Surrogate-model predictions

| Crystal | Theory | Remark | Work of separation [J/m²] |
|---|---|---|---|
| Pm-3m ErMg(110) on Pnma ZrGe(010) | ML-estimated r2SCAN+rVV10 | - | 2.38 |
| cubic ZrMo2 (110)/cubic MnS (100) stack | ML-estimated r2SCAN+rVV10 | this method failed a lab check: work of separation | 2.42 |
| RuAl (110) coating on NbN (001) | ML-estimated r2SCAN+rVV10 | this method has passed no lab check, and failed one on pairs that react | 3.08 |
| tetragonal Hf3Te2 (001)/orthorhombic InPO4 (011) stack | ML-estimated r2SCAN+rVV10 | this method failed a lab check: work of separation | 0.43 |
| hexagonal TaB2 (0001)/monoclinic NbAs2 (20-1) stack | ML-estimated r2SCAN+rVV10 | - | 3.85 |
| orthorhombic SrNbO3 (100)/tetragonal MnGa (001) stack | ML-estimated r2SCAN+rVV10 | - | 2.37 |
| half-Heusler YPtSb (110)/perovskite GdGaO3 (001) stack | ML-estimated r2SCAN+rVV10 | - | 1.48 |
| cubic MgPd (111)/cubic YbHg (111) stack | ML-estimated r2SCAN+rVV10 | - | 2.39 |
| rhombohedral PdCoO2 (01-12)/rhombohedral Ni3Se2 (10-11) stack | ML-estimated r2SCAN+rVV10 | - | 1.46 |
| Fm-3m Rh(111) on Fm-3m RbI(110) | ML-estimated r2SCAN+rVV10 | this method failed a lab check: work of separation | 0.64 |
| fcc Pt (100)/tetragonal BaCu2O2 (001) stack | ML-estimated r2SCAN+rVV10 | this method failed a lab check: work of separation | 1.86 |
| cubic LuRh2 (110)/rhombohedral Ca2PI (0001) stack | ML-estimated r2SCAN+rVV10 | this method failed a lab check: work of separation | 0.74 |